Machine-learning estimates, not calculations

compound	functional	remark	work per unit area to separate the interface into two free surfaces [J/m^2]
Fm-3m ScS(100) on Pnma Ir2Si(001)	ML-predicted r2SCAN+rVV10	-	2.34
La₂O₂Se(011̄1)/ZnSe(110) interface	ML-predicted r2SCAN+rVV10	-	0.55
Mo₂N(001)/YGa₂(0001) interface	ML-predicted r2SCAN+rVV10	-	2.56
Ta₂Ni(110)/monoclinic Al₂O₃(100) interface	ML-predicted r2SCAN+rVV10	this method failed a lab check: work of separation	1.34